crystal  space group  functional  remark  highest zone-center phonon frequency [cm-1]
HfPS4  C2/m  ML-r2SCAN+rVV10  without LO-TO splitting  570
SrB4O7  Cmcm  ML-r2SCAN+U  without LO-TO splitting  1276
C18H14O4S3  P21  ML-DFT (r2SCAN)  without LO-TO splitting  3176
LaScO2Te  P63mc  ML-DFT (r2SCAN)  without LO-TO splitting  542
SrNd2BeO5  P21/c  ML-DFT (r2SCAN)  without LO-TO splitting  800
ScZn  Pm-3m  ML-DFT (r2SCAN)  without LO-TO splitting  201
AgMg3GaS5  P1  ML-DFT (r2SCAN)  without LO-TO splitting  382
Bi2CoSnO6  R-3m  ML-r2SCAN+U+rVV10  without LO-TO splitting  651
Li2WN2  P63/mmc  ML-DFT (r2SCAN)  without LO-TO splitting  820
Ba2GaCo5HgTe11  F-43m  ML-DFT (r2SCAN)  without LO-TO splitting  248
RbSrI3Cl  P1  ML-r2SCAN+rVV10  without LO-TO splitting  199
BaAg2ZrO4  P21/m  ML-DFT (r2SCAN)  without LO-TO splitting  672
ordered CdCoTe1.6S0.4  R-3m  ML-DFT (r2SCAN)  without LO-TO splitting  316
FrF  Fm-3m  ML-DFT (r2SCAN)  without LO-TO splitting  134
SrCa2MoO6  P-1  ML-DFT (r2SCAN)  without LO-TO splitting  797
Mg2HfMoO6  R3  ML-r2SCAN+U  without LO-TO splitting  749
Sr2CuNi3Sb4  Pm-3m  ML-DFT (r2SCAN)  without LO-TO splitting  212
Gd2Zr2O5Se2  I4/mmm  ML-DFT (r2SCAN)  without LO-TO splitting  848
BaCu(SO4)2  P-1  ML-DFT (r2SCAN)  without LO-TO splitting  1210
CsK2AgS2  Pnnm  ML-r2SCAN+rVV10  without LO-TO splitting  316
HfZr2Cu6Ir6Pt3  I41md  ML-DFT (r2SCAN)  without LO-TO splitting  259
Cu3PSe3  R-3  ML-r2SCANh  without LO-TO splitting  388
YSbO4  P4/nbm  ML-r2SCAN+rVV10  without LO-TO splitting  764